{"formula": "1L-PtTe₂ in contact with Zr (0001)", "xc": "ML-r2SCAN+rVV10", "rigid work of separation [J/m²]": 2.2}